| compound | space group | case | method | result |
|---|---|---|---|---|
| Y$_{3}$Ge$_{4}$(001) [Cmcm]/Ag$_{2}$BaS$_{2}$(0001) [P$\bar{3}$m1] junction | - | - | ML-r2SCAN+rVV10 | shortest interatomic distance across the interface 2.55 Å |
| RuBa$_{2}$F$_{6}$ | Pnnm, no. 58 | at T = 300 K | ML-r²SCAN | percentage contribution of tunneling to thermal conductivity 18.7 |